Estimated by a model fitted to DFT

Within surrogate DFT-HSE06, In(Ga)–Sn(Ga) in gallium nitride (GaN) is found to have a binding energy (positive if they attract) (In_Ga(0) + Sn_Ga(+1) → In_Ga–Sn_Ga(+1)) of -0.02 eV.
Ba on Be's site next to interstitial Co in wurtzite BeO in P63mc was studied in ML-estimated DFT-HSE06, where its binding energy (positive if they attract) (Ba_Be(0) + Co_i(0) → Ba_Be–Co_i(0)) equals 0.75 eV.
Within surrogate DFT-HSE06, Be on In's site next to Cd on In's site in bixbyite In2O3 in Ia-3 is found to have a binding energy (positive if they attract) (Be_In(+1) + Cd_In(+1) → Be_In–Cd_In(+2)) of 0.76 eV.
A carbon substitutional on oxygen complexed with vanadium at an interstitial site in monoclinic HfO2 was studied in estimated DFT-HSE06, where its binding energy (positive if they attract) (C_O(-2) + vanadium_i(+1) → C_O–vanadium_i(-1)) equals 1.74 eV.
Ga(Te)–W(Cd) in cadmium telluride (CdTe) was studied in ML-DFT-HSE06, where its binding energy (positive if they attract) (Ga_Te(-1) + W_Cd(+1) → Ga_Te–W_Cd(0)) equals 0.84 eV.
Within surrogate DFT-HSE06, As(B)–N(B) in h-BN in #194 is found to have a binding energy (positive if they attract) (Fermi level at mid-gap) of 0.9 eV.
Ni(i)–Ni(i) in Si was studied in ML-DFT-HSE06, where its binding energy (positive if they attract) (Ni_i(0) + Ni_i(0) → Ni_i–Ni_i(0)) equals 0.12 eV.
Within ML-estimated DFT-HSE06, Mn(Si)–Sn(Si) in beta-Si3N4 is found to have a binding energy (positive if they attract) (Fermi level at the valence band's top) of 0.12 eV.